Machine-learning estimates, not calculations

GaN [P63mc], Mn migration by the interstitial mechanism, wurtzite, charge +4
functional: surrogate r²SCAN
migration barrier: 1.74 eV